Rough figures, taken from calculations and perturbed at random

approximate hybrid DFT (HSE06) predicts that the Ba(Hf)–S(O) pair in m-HfO2 (remark: the host may rearrange around Ba_Hf(0)) has a binding energy Eb for Ba(Hf)⁰ + S(O)⁺² → (Ba(Hf)-S(O))⁺² (positive = bound) of 3.23 eV.